Rough figures, taken from calculations and perturbed at random.

Result for C interstitial migration in zircon-type ZrSiO4 (+4 charge state), approximate hybrid DFT (HSE06) level, energy barrier for migration along [0 0 1]: 1.5 eV.
The approximate DFT (r2SCAN) value of the ΔE relative to the closest pair (lowest found, q = +2, d = 3.61 Å) for Al on Si's site next to Cl on C's site in 4H-SiC (P63mc) is about 0.82 eV.
Here the (+/-) charge transition level above the VBM for a H interstitial defect in h-boron nitride (#194) is given by approximate DFT (r2SCAN) as 1.97 eV.
For a system consisting of P_Ge or P_Si at the Si0.5Ge0.5/Ge(001) heterointerface (1.55×10¹⁴ cm⁻²) (remark: the alloy is an ordered stand-in), the approximate DFT (r2SCAN) relative energy (Ge site in the 3rd Ge atomic layer vs. main interface site) is 0.18 eV.
Approximate hybrid DFT (HSE06) | the complex formed by a substitutional N impurity at the O site and a vacancy on the Zn sublattice in InGaZnO4 (IGZO) (#10, long-range-ordered alloy) (remark: the host may rearrange around N_O–v_Zn(+5); N_O–v_Zn(+5) may not be converged; N_O–v_Zn(+3) can rearrange into a lower defect; the host may rearrange around N_O–v_Zn(+3); N_O–v_Zn can rearrange into a lower defect) | (5+/3+) charge transition level above the VBM | about 0.29 eV
Approximate hybrid DFT (HSE06) puts the 3D migration barrier for He interstitial migration in rock salt magnesium oxide (neutral) at 0.75 eV.
With approximate r2SCAN+rVV10, the work of separation for bilayer Ti5P2Te4 (remark: this method failed a lab check: work of separation) is about 1.0 J/m2.
Entry for the complex formed by a substitutional Al impurity at the Si site and a substitutional C impurity at the Si site in alpha-quartz silica: approximate hybrid DFT (HSE06) complex binding energy (positive means attraction) for E_F at the VBM = about 0.52 eV.
The value we adopt for the approximate hybrid DFT (HSE06) hole barrier from Si0.75Ge0.25 into Si of the heterojunction formed by Si0.75Ge0.25 on (110)-oriented Si (remark: the alloy is an ordered stand-in) is about 0.04 eV.
For vacancy-mediated Hf diffusion on the Ga sublattice in β-gallium oxide (-2 charge state) (remark: r2SCAN's barrier changed by -0.35 eV from the smaller supercell to the larger, so it may not be converged in the cell's size), approximate DFT (r2SCAN) gives the energy barrier for migration along [0 1 0] as 2.70 eV.
